# Machine-learning estimates

Crystal & Method & Remark & Formation energy [eV/atom] \\
\hline
amorphous Mg45La25Ta19Si11 oxide & ML-r2SCAN & a learned potential made the glass & -3.2 \\
amorphous Sb62Al38 oxynitride with 18% N & ML-r2SCAN & a learned potential made the glass & -1.9 \\
amorphous Ge9Si11Te80 & ML-r2SCAN+D3 & a learned potential made the glass & 0.1 \\
a-Si–Y–La–O–N (31.6 at.% Si, 4.6 at.% Y, 1.9 at.% La, 39.6 at.% O and 22.3 at.% N) & ML-r2SCAN & a learned potential made the glass & -2.3 \\
a-Al–La–Si–O–N (18.1 at.% Al, 12.2 at.% La, 11.8 at.% Si, 35.3 at.% O and 22.6 at.% N) & ML-r2SCAN & a learned potential made the glass & -2.5 \\
amorphous Sb13Si7Se43Te37 & ML-r2SCAN+D3 & a learned potential made the glass & -0.1 \\
a-Si$_{30.8}$Y$_{3}$O$_{66.2}$ & ML-r2SCAN & a learned potential made the glass & -3.0 \\
a-Sb$_{7}$Se$_{3}$ & ML-r2SCAN+D3 & a learned potential made the glass & -0.1 \\
a-Ta$_{27.95}$Al$_{0.86}$O$_{71.18}$ & ML-r2SCAN & a learned potential made the glass & -2.8 \\
a-Y–Si–Ti–O–N (20.2 at.% Y, 14.1 at.% Si, 3.8 at.% Ti, 53.2 at.% O and 8.7 at.% N) & ML-r2SCAN & a learned potential made the glass & -3.1 \\
amorphous Si82Sr18 oxide & ML-r2SCAN & a learned potential made the glass & -3.0 \\
a-Si–Al–Y–O–N (26 at.% Si, 7.4 at.% Al, 5.4 at.% Y, 41 at.% O and 20.2 at.% N) & ML-r2SCAN & a learned potential made the glass & -2.4 \\